{"formula": "Be5Cu2", "sg": "I4/mmm", "case": "(103) face", "xc": "ML-r2SCAN", "surface energy [J/m²]": 2.12}
{"formula": "Ca2TiMoO6", "sg": "P-1", "xc": "ML-r2SCAN", "mean electron mass [electron masses]": 0.95}
{"formula": "Ti2Pt2C", "sg": "R-3m", "xc": "ML-r2SCAN", "bulk modulus [GPa]": 215}
{"formula": "Ti0.26Sb0.43Se0.31 glass", "xc": "ML-r2SCAN with HSE06's shift", "remark": "a learned potential made the glass; this method failed a lab check", "predicted Tauc gap [eV]": 1.14}
{"formula": "Ba2MgUO6", "sg": "Fm-3m", "case": "Mg and U on each other's sites, charge: 0", "xc": "ML-r2SCAN", "energy to exchange two nearby atoms [eV]": 3.91}
{"formula": "Sr5Zn9", "sg": "R-3m", "case": "(01-12) face", "xc": "ML-r2SCAN", "work function [eV]": 2.59}
{"formula": "cubic LaPd3(100)/cubic Ca(100)", "xc": "ML-r2SCAN+rVV10", "remark": "this method failed a lab check", "work of separation [J/m²]": 2.96}
{"formula": "Ba6ThO8", "sg": "Fm-3m", "case": "(211) surface", "xc": "ML-r2SCAN", "surface energy [J/m²]": 0.72}
{"formula": "Au solute in Ni at 450 K", "xc": "ML-r2SCAN", "free energy of segregation to grain boundaries [eV]": -0.62}
{"formula": "Ce(001) on TiO2(101) (anatase structure)", "xc": "ML-r2SCAN+rVV10 with HSE06 band edges", "electron barrier [eV]": -0.02}
{"formula": "bilayer CoPTe3", "xc": "ML-r2SCAN+rVV10", "remark": "this method failed a lab check", "work of separation [J/m²]": 0.348}
{"formula": "Ba2Li6MgO6", "sg": "R-3", "xc": "ML-r2SCAN", "bulk modulus [GPa]": 81}
{"formula": "Cs2NpO6", "sg": "Immm", "case": "Sr-for-Cs substitution", "xc": "ML-r2SCAN with HSE06 band edges", "remark": "further charges may be stable", "transition level above valence band (0/-1) [eV]": 3.05}
{"formula": "Pd3Se8Ta2", "sg": "Pbam", "case": "Hf-for-Ta substitution", "xc": "ML-HSE06", "remark": "further charges may be stable", "transition level above valence band (0/-1) [eV]": 0.20}
{"formula": "amorphous Si94B6 oxynitride with 11% N", "xc": "ML-r2SCAN", "remark": "a learned potential made the glass", "static dielectric constant": 4.14}
{"formula": "BRh4Yb", "sg": "P6/mmm", "xc": "ML-r2SCAN", "shear modulus [GPa]": 76}